1. Ba3Lu2O5F2 (I4/mmm): ML-r2SCAN vibrational free energy F$_{vib}$ at T = 1000 K -355 meV atom⁻¹
2. orthorhombic B2 F1 O4 Sm1 (Pbca): ML-r2SCAN longitudinal sound velocity 5.9 km s⁻¹